Note: every value here is a machine-learned estimate of the named method's result; none was calculated or measured. Some random noise has been added.

Note that the estimated r2SCAN segregation energy (energy change on moving the dopant from inside the semiconductor to its most stable interface site) for the V5Si3/SiGe(001) interface with an interstitial Ag atom (remark: an idealized interface) is about -2.06 eV.
Next is the nearest-neighbour pair of Ni substituting for La and a single H atom replacing O in LaAlO3, where estimated HSE06 puts the complex binding energy (sum of the two neutral formation energies minus that of the neutral pair) at 1.15 eV.
The entry for an interface holding 7.3 N atoms per square nanometre between Zn(0001) and NbB(111) (CrB structure) (remark: not checked against measurements) records the estimated r2SCAN relaxed work of separation (cost per unit area of detaching the film, with the impurity on the more favourable face) as about 1.11 J/m2.
This section concerns an interstitial Au atom at the interface that Si(111) forms with V3Ge (relaxed from COD 1538974) (remark: an idealized interface), whose interface segregation energy (lowest-energy interface site minus semiconductor bulk site) in estimated r2SCAN is -2.1 eV.
Question: For an interface holding an amount of Al equivalent to 0.70 ML between Ta(110) and rock salt-type NaCl(001) (remark: this method failed a lab check: a work of adhesion's change between two substrates), what is the relaxed interfacial work of separation in estimated r2SCAN+rVV10? Answer: 0.4 J/m2.
Here the association energy (energy released on pairing, with all species neutral) for one Co atom in an interstitial position in the first coordination shell of substitutional Ba on the Si site in SiGe is given by estimated HSE06 as 1.92 eV.
[estimated HSE06] The interstitial trapping energy for the complex formed when a single Al interstitial joins a single Se4V defect in Ge (Fd-3m) (remark: all defects neutral) is 2.1 eV.
Evaluating the segregation energy (minimum dopant energy over interface sites minus its energy within the semiconductor) for Cl at an interstitial site at the interface of Si(001) with an overlayer of Ba (remark: an idealized interface) with estimated r2SCAN gives -7.3 eV.
Result for the W interstitial at the junction of Ru and SiGe(001) (remark: an idealized interface), estimated r2SCAN level, segregation energy per dopant atom: about -3.0 eV.
The estimated r2SCAN result for the interface segregation energy (referenced to the dopant inside the semiconductor, negative if the best interface site attracts it) of the ScGe (CrB type)/Si(001) interface with Se substituting for Si (remark: an idealized interface) is -3.97 eV.
System: Fe occupying one Si site paired with substitutional Sb at nearest-neighbour distance in Si; functional: estimated HSE06; neutral complex binding energy: about 1.6 eV.
Estimated relaxed separation energy per unit area for the Pt(001)/C54-type TiSi2(001) boundary decorated with 3.4 atoms of N per square nanometre (remark: this method has passed no lab check, and failed one on pairs that react) (estimated r2SCAN+rVV10): 4.7 J/m2.
Note on Rh(111) bonded to delafossite-type PtCoO2(01-12) with F at 2.9 atoms per nm² in between (remark: not checked against measurements): relaxed work of separation (impurity left on the energetically preferred surface) with estimated r2SCAN is about 1.6 J/m².
We consider Mg substituting for Si at the Er (hcp)/Si(110) interface (remark: an idealized interface), for which the estimated r2SCAN segregation energy is -4.1 eV.
